Surrogate-model predictions

1. Li₂Te (110) (Fm3̄m)/Lu₂WO₆ (001) (P2/c) interface: surrogate r2SCAN+rVV10 work of separation 0.82 J/m²
2. Fm-3m Th(100) on Fm-3m LiBr(100): surrogate r2SCAN+rVV10 (remark: this method failed a lab check: work of separation) work of separation 0.46 J/m²
3. YSb (100) (Fm3̄m)/RbH (110) (Fm3̄m) interface: surrogate r2SCAN+rVV10 (remark: this method failed a lab check: work of separation) work of separation 0.58 J/m²
4. NbAu₂ (101̄0) (P6/mmm)/NaI (100) (Fm3̄m) interface: surrogate r2SCAN+rVV10 (remark: this method failed a lab check: work of separation) work of separation 1.08 J/m²
5. MoO₂ (010) (P2₁/c)/NbGe₂ (101̄0) (P6₂22) interface: surrogate r2SCAN+rVV10 work of separation 1.8 J/m²
6. CuFeO₂ (011̄2) (R3̄m)/Ca₂Si (001) (Pnma) interface: surrogate r2SCAN+rVV10 work of separation 1.41 J/m²
7. Fm-3m SnF3(100) on Pm-3m UO3(110): surrogate r2SCAN+rVV10 work of separation 0.76 J/m²
8. Rh (110) (Fm3̄m)/Ba₂ZnN₂ (101) (I4/mmm) interface: surrogate r2SCAN+rVV10 (remark: this method failed a lab check: work of separation) work of separation 2 J/m²
9. C2/m NbAs2(20-1) on Pnma BaI2(101): surrogate r2SCAN+rVV10 (remark: this method failed a lab check: work of separation) work of separation 0.55 J/m²
10. Ta (100) (Im3̄m)/NiB (111) (Cmcm) interface: surrogate r2SCAN+rVV10 work of separation 5.87 J/m²
11. P4/mmm PdHg(110) on P63/mmc Dy(0001): surrogate r2SCAN+rVV10 work of separation 2.76 J/m²
12. N-terminated δ-MoN-structured MoN (112̄0)–CuAu (101) interface: surrogate r2SCAN+rVV10 (remark: this method has passed no lab check, and failed one on pairs that react) work of separation 1.56 J/m²
13. B₆P (011̄2) (R3̄m)/HfZrO₄ (102) (P2₁) [ferroelectric hafnia (210)] interface: surrogate r2SCAN+rVV10 work of separation 2.17 J/m²
14. P-3m1 NiTe2(0001) on I41/amd Sn(110): surrogate r2SCAN+rVV10 work of separation 0.72 J/m²
15. MgSb₂O₆ (001) (P4₂/mnm)/InGaSb₂ (100) (P4̄m2) [zincblende (110)] interface: surrogate r2SCAN+rVV10 work of separation 1.39 J/m²
16. Fm-3m Th(111) on Pnma CaH2(001): surrogate r2SCAN+rVV10 (remark: this method failed a lab check: work of separation) work of separation 1.4 J/m²